ML estimates

Calculations on amorphous Sc0.64Si0.19Ta0.1Al0.07Ox with ML-r2SCAN meta-GGA (remark: a learned potential made the glass) yield an energy of formation per atom of -3.37 eV/atom. Calculations on amorphous Ge–As–Te–S (25 at.% Ge, 11 at.% As, 28 at.% Te and 36 at.% S) with ML-r2SCAN+D3 (remark: a learned potential made the glass) yield an energy of formation per atom of -0.09 eV/atom. With ML-r2SCAN meta-GGA, we obtain for amorphous Se91Ti9 oxide (remark: a learned potential made the glass) an energy of formation per atom of -1.53 eV/atom. With ML-r2SCAN meta-GGA, we obtain for amorphous Si-La-Ta-O-N (cation ratio Si:La:Ta = 91:4:5, N/(N+O) = 0.22) (remark: a learned potential made the glass) an energy of formation per atom of -2.45 eV/atom. With ML-r2SCAN+D3, we obtain for amorphous As–Te–Se–S (36 at.% As, 25 at.% Te, 19 at.% Se and 20 at.% S) (remark: a learned potential made the glass) an energy of formation per atom of 0.02 eV/atom. Calculations on amorphous Sb50Sc31Y19 oxide with ML-r2SCAN meta-GGA (remark: a learned potential made the glass) yield an energy of formation per atom of -2.64 eV/atom. With ML-r2SCAN+D3, we obtain for amorphous gallium-selenium-sulfur (10 at.% Ga, 80 at.% Se and 10 at.% S) (remark: a learned potential made the glass) an energy of formation per atom of -0.06 eV/atom. With ML-r2SCAN meta-GGA, we obtain for amorphous Si-Al-O-N (cation ratio Si:Al = 64:36, N/(N+O) = 0.16) (remark: a learned potential made the glass) an energy of formation per atom of -2.62 eV/atom. With ML-r2SCAN meta-GGA, we obtain for amorphous Si0.6Ti0.31Al0.09Ox (remark: a learned potential made the glass) an energy of formation per atom of -2.96 eV/atom. Calculations on amorphous Ga–Ge–Si–Te (30 at.% Ga, 22 at.% Ge, 14 at.% Si and 34 at.% Te) with ML-r2SCAN+D3 (remark: a learned potential made the glass) yield an energy of formation per atom of -0.12 eV/atom. Calculations on amorphous Ge0.6Y0.4Ox with ML-r2SCAN meta-GGA (remark: a learned potential made the glass) yield an energy of formation per atom of -2.72 eV/atom. With ML-r2SCAN meta-GGA, we obtain for amorphous Si63Al37 oxynitride with 33% N (remark: a learned potential made the glass) an energy of formation per atom of -2.28 eV/atom. Calculations on amorphous Si77Al15Ti8 oxide with ML-r2SCAN meta-GGA (remark: a learned potential made the glass) yield an energy of formation per atom of -2.95 eV/atom. Calculations on amorphous Sb19As12Se69 with ML-r2SCAN+D3 (remark: a learned potential made the glass) yield an energy of formation per atom of -0.06 eV/atom. Calculations on amorphous Al–Ge–Te–Se (8 at.% Al, 38 at.% Ge, 25 at.% Te and 29 at.% Se) with ML-r2SCAN+D3 (remark: a learned potential made the glass) yield an energy of formation per atom of -0.14 eV/atom. Calculations on amorphous Ga–Ge–Se–S (6 at.% Ga, 41 at.% Ge, 19 at.% Se and 34 at.% S) with ML-r2SCAN+D3 (remark: a learned potential made the glass) yield an energy of formation per atom of -0.23 eV/atom. Calculations on amorphous Ge–As–Se (18 at.% Ge, 25 at.% As and 57 at.% Se) with ML-r2SCAN+D3 (remark: a learned potential made the glass) yield an energy of formation per atom of -0.09 eV/atom. Calculations on amorphous Si55Al31La14 oxynitride with 12% N with ML-r2SCAN meta-GGA (remark: a learned potential made the glass) yield an energy of formation per atom of -2.85 eV/atom. With ML-r2SCAN meta-GGA, we obtain for amorphous Si-Ti-O-N (cation ratio Si:Ti = 94:6, N/(N+O) = 0.18) (remark: a learned potential made the glass) an energy of formation per atom of -2.52 eV/atom. With ML-r2SCAN+D3, we obtain for amorphous Ge–Si–Se–S (15 at.% Ge, 12 at.% Si, 22 at.% Se and 51 at.% S) (remark: a learned potential made the glass) an energy of formation per atom of -0.34 eV/atom. With ML-r2SCAN+D3, we obtain for amorphous Ge–Si–As–Te–Se (11 at.% Ge, 15 at.% Si, 6 at.% As, 57 at.% Te and 11 at.% Se) (remark: a learned potential made the glass) an energy of formation per atom of 0.00 eV/atom. With ML-r2SCAN meta-GGA, we obtain for amorphous Si-Y-Al-O-N (cation ratio Si:Y:Al = 62:29:9, N/(N+O) = 0.09) (remark: a learned potential made the glass) an energy of formation per atom of -3.00 eV/atom. Calculations on amorphous Ga17Sb23Se52Te8 with ML-r2SCAN+D3 (remark: a learned potential made the glass) yield an energy of formation per atom of -0.33 eV/atom. Calculations on amorphous As–Sb–Se (37 at.% As, 6 at.% Sb and 57 at.% Se) with ML-r2SCAN+D3 (remark: a learned potential made the glass) yield an energy of formation per atom of -0.04 eV/atom. Calculations on amorphous Si77Ti16Mg7 oxynitride with 21% N with ML-r2SCAN meta-GGA (remark: a learned potential made the glass) yield an energy of formation per atom of -2.49 eV/atom. With ML-r2SCAN+D3, we obtain for amorphous Ge–Si–Te (10 at.% Ge, 18 at.% Si and 72 at.% Te) (remark: a learned potential made the glass) an energy of formation per atom of 0.05 eV/atom. With ML-r2SCAN meta-GGA, we obtain for amorphous La0.66Si0.23Ti0.11Ox (remark: a learned potential made the glass) an energy of formation per atom of -3.47 eV/atom. With ML-r2SCAN+D3, we obtain for amorphous Ga–Sb–Te (40 at.% Ga, 26 at.% Sb and 34 at.% Te) (remark: a learned potential made the glass) an energy of formation per atom of -0.22 eV/atom. Calculations on amorphous Al–Ge–S (7 at.% Al, 23 at.% Ge and 70 at.% S) with ML-r2SCAN+D3 (remark: a learned potential made the glass) yield an energy of formation per atom of -0.34 eV/atom. With ML-r2SCAN meta-GGA, we obtain for amorphous Si-Sr-O-N (cation ratio Si:Sr = 75:25, N/(N+O) = 0.18) (remark: a learned potential made the glass) an energy of formation per atom of -2.65 eV/atom. Calculations on amorphous Sr58Si30Sc12 oxide with ML-r2SCAN meta-GGA (remark: a learned potential made the glass) yield an energy of formation per atom of -3.24 eV/atom. Calculations on amorphous Al0.48Sr0.36Si0.16Ox with ML-r2SCAN meta-GGA (remark: a learned potential made the glass) yield an energy of formation per atom of -3.18 eV/atom.